MgMn6Al10Ag2Ge2 (space group R-3m), (0001) surface
functional: ML-r²SCAN
workfunction: 3.94 eV

LaScZn2In2(01-12) surface (space group P3m1)
functional: ML-r²SCAN
workfunction: 3.78 eV

ScPd2Ni(001) surface (space group Pmmn)
functional: ML-r²SCAN
workfunction: 4.48 eV

CaLaMgGa(10-11) surface (space group P6/mmm)
functional: ML-r²SCAN
workfunction: 2.90 eV